Machine-learning estimates, not calculations

| formula | space group | system | method | result |
|---|---|---|---|---|
| GaAs (gallium arsenide) | - | complex formed by a Zn-for-Ga substitution and a Ca-for-Ga substitution | surrogate HSE06 hybrid DFT | pairing energy for (Ca_Ga–Zn_Ga)^2- formed from Ca_Ga^- + Zn_Ga^- (positive = bound) -0.29 eV |
| HfO2 (hafnium oxide) | Pca21 | complex formed by a N interstitial defect and a Fe interstitial defect | ML-predicted HSE06 hybrid DFT | pairing energy for (Fe_i–N_i)^2+ formed from Fe_i^2+ + N_i^0 (positive = bound) 0.78 eV |
| α-quartz silica | - | complex formed by an O vacancy defect and a Sr-for-Si substitution | estimated HSE06 hybrid DFT | pairing energy for (Sr_Si–v_O)^- formed from Sr_Si^- + v_O^0 (positive = bound) 3.43 eV |
| cubic yttrium oxide | Ia-3 | complex formed by a Ga-for-Y substitution and a Ca-for-Y substitution | surrogate HSE06 hybrid DFT | pairing energy for (Ca_Y–Ga_Y)^- formed from Ca_Y^- + Ga_Y^0 (positive = bound) 0.16 eV |
| monoclinic zirconia | - | complex formed by a S-for-O substitution and a Mg-for-Zr substitution | ML-estimated HSE06 hybrid DFT | pairing energy for neutral pair from neutral constituents (positive = bound) 3.1 eV |
| bixbyite In2O3 | Ia-3 | Be on In's site next to interstitial K | ML-estimated HSE06 hybrid DFT | pairing energy for (Be_In–K_i)^+ formed from Be_In^0 + K_i^+ (positive = bound) 0.64 eV |
| 4H-silicon carbide | - | complex formed by a vanadium interstitial defect and a C antisite on the Si site | surrogate HSE06 hybrid DFT | pairing energy for (C_Si–vanadium_i)^+ formed from C_Si^0 + vanadium_i^+ (positive = bound) 1.87 eV |
| C (carbon) | Fd-3m | complex formed by a Ni interstitial defect and a Ni interstitial defect | ML-HSE06 hybrid DFT | pairing energy for (Ni_i–Ni_i)^2+ formed from Ni_i^+ + Ni_i^+ (positive = bound) -0.69 eV |